Estimates for ideal, clean interfaces

| formula | theory | remark | work of interfacial separation [J m⁻²] |
|---|---|---|---|
| Ia-3 Tm2O3(110) on P42/nmc HfO2(100) | ML-estimated r²SCAN+rVV10 | - | 3.03 |
| I4/mcm Ir3Si(110) on P63/mmc NiAs(10-11) | ML-estimated r²SCAN+rVV10 | - | 3.76 |
| orthorhombic Ta5B6(010) on cubic CoSi2(111) | ML-estimated r²SCAN+rVV10 | - | 4.02 |
| cubic Laves phase MgCu2(100) on tetragonal Mo2B(001) | ML-estimated r²SCAN+rVV10 | - | 3.32 |
| hexagonal BaAg5(0001) on CuAu-type NbIr(101) | ML-estimated r²SCAN+rVV10 | - | 2.61 |
| cubic AlP(100) on orthorhombic Bi2S3(100) | ML-estimated r²SCAN+rVV10 | - | 0.65 |
| F-43m GaSb(100) on P4/nmm CaHBr(001) | ML-estimated r²SCAN+rVV10 | - | 0.16 |
| tetragonal NbAs(001) on cubic ScAs(100) | ML-estimated r²SCAN+rVV10 | - | 2.77 |
| cubic Li2S(110) on ilmenite-type CaSnO3(10-14) | ML-estimated r²SCAN+rVV10 | - | 1.37 |
| Fd-3m LuRh2(100) on P63/mmc Li3P(0001) | ML-estimated r²SCAN+rVV10 | this method failed a lab check: work of separation | 2.05 |
| orthorhombic Ru2Si(100) on cubic HoTl(110) | ML-estimated r²SCAN+rVV10 | - | 3.68 |
| hexagonal SrAg5(0001) on hexagonal ScAl3C3(0001) | ML-estimated r²SCAN+rVV10 | this method failed a lab check: work of separation | 1.49 |
| tetragonal Ta2B(101) on face-centered cubic Pt(110) | ML-estimated r²SCAN+rVV10 | - | 7.06 |
| Fm-3m Au(100) on P63/mmc InGaO3(11-20) | ML-estimated r²SCAN+rVV10 | this method failed a lab check: work of separation | 1.16 |
| cubic NdSe(100) on orthorhombic YF3(010) | ML-estimated r²SCAN+rVV10 | this method failed a lab check: work of separation | 0.66 |
| Cmcm ZrSi(010) on Pm-3m TmAu(100) | ML-estimated r²SCAN+rVV10 | - | 2.83 |